Surrogate-model predictions

## β-Ga2O3, interstitial Cu atom immediately neighbouring Cl substituting for O
ML-estimated HSE06 results
remark: shallow levels aren't counted
E(+2/0) − E_VBM: 3.68 eV